These calculated values have been blurred a little, so none is exact

We ran approximate HSE06 on N on O's site next to S on O's site in α-quartz SiO2 in P3221 and found that its trap level E$_t$ − E$_v$ (+1/0) is 3.19 eV.
We ran approximate r2SCAN on vacancy-mediated fluorine diffusion on the oxygen sublattice in monoclinic HfO$_2$ (1+ charge state) and found that its migration energy in the (1 0 0) plane is 3.07 eV.